Properties predicted by machine learning for materials that may not exist (not calculations).

We ran ML-r²SCAN on the (0 2 1) facet of Li2Pb3O7 (lithium lead oxide) (C2221, #20) and found that its valence band maximum below the vacuum level is 6.67 eV. We ran ML-r2SCAN+rVV10 on TiIr3(100) (Pm-3m)/Ga2Se3(010) (Cc) (remark: this method failed a lab check) and found that its ideal work of separation (W_sep) is 2.57 J/m². We ran ML-HSE on Cl_O in Lu2NbVO8 (lutetium niobium vanadium oxide) (P21, #4) (remark: further charges may be stable) and found that its trap level Et − Ev (+1/0) is 2.75 eV. We ran ML-r2SCAN with HSE06 band edges on the Ta5B6/BeTe(001) contact (remark: this method failed a lab check) and found that its electron Schottky barrier is 1.98 eV.